Surrogate-model predictions

Q: What does ML-r2SCAN+rVV10 give for TlCl(110) [Pm-3m]/Rb<sub>2</sub>HgO<sub>2</sub>(110) [I4/mmm]?
A: The W<sub>sep</sub> is 0.48 J/m2.

Task: estimate the ML-r2SCAN+rVV10 result for ScSi(111) [Cmcm]/Ta(100) [Im-3m].
Answer: W<sub>sep</sub> 3.32 J/m2

Task: estimate the ML-r2SCAN+rVV10 result for Fe(110) on LiF(110) (rock salt structure) (remark: this method failed a lab check: a work of adhesion's change between two substrates).
Answer: W<sub>sep</sub> 0.93 J/m2

Task: estimate the ML-r2SCAN+rVV10 result for P6422 TaSi2(0001) on Pm-3m YB6(110).
Answer: W<sub>sep</sub> 3.13 J/m2

Q: What does ML-r2SCAN+rVV10 give for BN(0001) [P6<sub>3</sub>/mmc]/CdF<sub>2</sub>(110) [Fm-3m]?
A: The W<sub>sep</sub> is 0.35 J/m2.

Task: estimate the ML-r2SCAN+rVV10 result for Pm-3n W(111) on P63/mmc NbSe2(0001).
Answer: W<sub>sep</sub> 2.94 J/m2

Task: estimate the ML-r2SCAN+rVV10 result for Cu<sub>6</sub>Sn<sub>5</sub>(001) [C2/c]/Ge(100) [Fd-3m] (remark: this method failed a lab check: work of separation).
Answer: W<sub>sep</sub> 1.71 J/m2

Task: estimate the ML-r2SCAN+rVV10 result for Nb<sub>2</sub>AlC(0001) [P6<sub>3</sub>/mmc]/CuAlS<sub>2</sub>(103) [I-42d] (remark: this method failed a lab check: work of separation).
Answer: W<sub>sep</sub> 2.96 J/m2